Predictions of a model fitted to DFT for real and hypothetical materials (not calculations):

When amorphous As17Ge18Se55Te10 is calculated with ML-r2SCAN with HSE06's shift (remark: a learned potential made the glass; this method failed a lab check), the predicted Tauc-plot optical bandgap is 1.44 eV.
When Ca3P2O8 (space group R-3m) is calculated with ML-DFT-r2SCAN, the r2SCAN electronic dielectric constant is 3.04.
When antisite Si on the As sublattice (Si(As)) in tetragonal RaSiAs2 (space group I-42d) is calculated with ML-DFT-HSE06 (remark: further charges may be stable), the (−1/0) thermodynamic transition level above the valence band edge is 0.58 eV.
We ran ML-DFT-r2SCAN on tetragonal Al5CuHf (space group P4/mmm) and found that its incompressibility is 109 GPa.